These calculated values have been blurred a little, so none is exact.

The approximate r²SCAN with HSE06 band edges number for the hole barrier of Y2Au on SiGe(110) (remark: this method failed its lab check) is about 0.63 eV.
With the approximate r²SCAN with HSE06 band edges functional, the hole barrier for Rh2Ge on CdTe(110) (remark: this method failed a lab check: a barrier's change between two contacts on one III–V crystal; this method failed a lab check: a barrier's change between two nitrides or other such compounds on Si or Ge) works out to 0.9 eV.
For a system consisting of Cs<sub>2</sub>TeBr<sub>6</sub>(100) (Fm-3m) contacted by NbP(001) (I4<sub>1</sub>md) (remark: this method failed a lab check: a barrier's change between two metals on one substrate), the approximate r²SCAN+rVV10 with HSE06 band edges hole barrier is 1.62 eV.
Modelling a crystalline Nb<sub>3</sub>HfC<sub>4</sub>/amorphous ZrO<sub>2</sub> gate stack, interfacial oxygen 4.5 nm⁻² (remark: a learned potential made the glass; doubtful) with approximate r²SCAN with HSE06 band edges, one finds that the hole barrier is 4.07 eV.
Next is the Sr<sub>5</sub>Si<sub>3</sub>–Si(110) interface, with Te segregation (remark: this method failed its lab check), where approximate r²SCAN with HSE06 band edges puts the hole barrier at about 1.1 eV.
Method: approximate r²SCAN with HSE06 band edges; property: hole barrier; structure: Ir2Si on Si(111), with segregated Be (remark: this method failed its lab check); value: 0.02 eV.
The approximate r²SCAN+rVV10 with HSE06 band edges prediction for the hole barrier of monolayer BiOI in contact with PdTe<sub>2</sub> (remark: this method failed a lab check: a barrier's change between two contacts, against spectra) is about 1.89 eV.
We report the approximate r²SCAN with HSE06 band edges hole barrier for the ZrRu<sub>2</sub>–4H-SiC(0001) interface (remark: this method failed its lab check) as 1.59 eV.
In the approximate r²SCAN with HSE06 band edges description of the Rh<sub>2</sub>P–AlN(000-1) interface (remark: this method failed its lab check), the hole barrier is about 3.24 eV.
Note that the approximate r²SCAN with HSE06 band edges hole barrier for the TaB–GaN(0001) interface (remark: this method failed its lab check) is about 2.51 eV.
Approximate r²SCAN with HSE06 band edges | the Gd<sub>3</sub>Si<sub>5</sub>–InAlP<sub>2</sub>(001) interface (remark: this method failed a lab check: a barrier's change between two contacts on one III–V crystal; this method failed a lab check: a barrier's change between two nitrides or other such compounds on Si or Ge; 4f levels left out) | hole barrier | 1.27 eV
For HfO<sub>2</sub>(110) (Fm-3m) contacted by Ta<sub>2</sub>Te<sub>3</sub>(20-1) (C2/m) (remark: this method failed a lab check: a barrier's change between two metals on one substrate), we find the approximate r²SCAN+rVV10 with HSE06 band edges hole barrier to be about 1.8 eV.
[approximate r²SCAN with HSE06 band edges] The hole barrier for the Y<sub>5</sub>Si<sub>3</sub>–InAs(001) interface (remark: this method failed its lab check) is 1.06 eV.
With the approximate r²SCAN+rVV10 with HSE06 band edges functional, the hole barrier for Si<sub>3</sub>N<sub>4</sub>(10-10) (P31c) contacted by Pd<sub>4</sub>S(100) (P-42<sub>1</sub>c) (remark: this method failed a lab check: a barrier's change between two metals on one substrate) works out to 1.75 eV.
Using approximate r²SCAN with HSE06 band edges, we find that the hole barrier for ScP on AlSb(001) (remark: this method failed its lab check) is 0.85 eV.
For the Tb–AlN(0001) interface (remark: this method failed its lab check; 4f levels left out), the hole barrier expected from approximate r²SCAN with HSE06 band edges is 4.42 eV.
Entry for GeSe(100) (Pnma) contacted by V<sub>3</sub>Ge(100) (Pm-3n) (remark: this method failed a lab check: a barrier's change between two metals on one substrate): approximate r²SCAN+rVV10 with HSE06 band edges hole barrier = about 1.15 eV.
